Output of a DFT surrogate for possibly hypothetical materials (not simulated directly)

We ran ML-r2SCAN+rVV10 on amorphous Al45B28Ti27 oxide (remark: a learned potential made the glass) and found that its modulus of elasticity in tension is 111 GPa.

We ran ML-r2SCAN+rVV10 on amorphous In14Ge12Se70Te4 (remark: a learned potential made the glass) and found that its modulus of elasticity in tension is 19.4 GPa.

We ran ML-r2SCAN+rVV10 on amorphous Sb28Ge15La33S24 (remark: a learned potential made the glass) and found that its modulus of elasticity in tension is 47.0 GPa.

We ran ML-r2SCAN+rVV10 on amorphous 43Al2O3-51.9ZnO-5.2Nb2O5 (mol%) (remark: a learned potential made the glass) and found that its modulus of elasticity in tension is 123 GPa.

We ran ML-r2SCAN+rVV10 on amorphous 73.3SiO2-16.3B2O3-10.5MgO (mol%) (remark: a learned potential made the glass) and found that its modulus of elasticity in tension is 54 GPa.

We ran ML-r2SCAN+rVV10 on amorphous 63.9SiO2-20.5Nb2O5-15.7GeO2 (mol%) (remark: a learned potential made the glass) and found that its modulus of elasticity in tension is 57 GPa.

When amorphous 74.6HfO2-17.3TiO2-8.1La2O3 (mol%) is calculated with ML-r2SCAN+rVV10 (remark: a learned potential made the glass), the modulus of elasticity in tension is 130 GPa.

We ran ML-r2SCAN+rVV10 on amorphous 71HfO2-29Lu2O3 (mol%) (remark: a learned potential made the glass) and found that its modulus of elasticity in tension is 136 GPa.

When amorphous Co71Si20Zr9 is calculated with ML-DFT-r2SCAN (remark: a learned potential made the glass; the modulus is about 15% above a fully relaxed glass's), the modulus of elasticity in tension is 164 GPa.

We ran ML-r2SCAN+rVV10 on amorphous Sn13Te87 (remark: a learned potential made the glass) and found that its modulus of elasticity in tension is 21.4 GPa.

When amorphous Si0.74B0.26O1.269N0.401 is calculated with ML-r2SCAN+rVV10 (remark: a learned potential made the glass), the modulus of elasticity in tension is 83 GPa.

We ran ML-r2SCAN+rVV10 on amorphous Ge59S22P19 (remark: a learned potential made the glass) and found that its modulus of elasticity in tension is 59 GPa.

When amorphous 63.9ZrO2-18.3Ta2O5-17.8SrO (mol%) is calculated with ML-r2SCAN+rVV10 (remark: a learned potential made the glass), the modulus of elasticity in tension is 107 GPa.

When amorphous 62.9HfO2-25.8Al2O3-11.3ZrO2 (mol%) is calculated with ML-r2SCAN+rVV10 (remark: a learned potential made the glass), the modulus of elasticity in tension is 153 GPa.

We ran ML-r2SCAN+rVV10 on amorphous 85La2O3·9Al2O3·6Y2O3 (remark: a learned potential made the glass) and found that its modulus of elasticity in tension is 81 GPa.

We ran ML-r2SCAN+rVV10 on amorphous Si0.76B0.2Al0.04O0.752N0.752 (remark: a learned potential made the glass) and found that its modulus of elasticity in tension is 143 GPa.